Surrogate-model predictions

formula & method & remark & ideal work of separation [J m⁻²] \\
\hline
TiGa$_{3}$(101) on RuIn$_{3}$(101) & estimated r2SCAN+rVV10 & this method failed a lab check: work of separation & 2.37 \\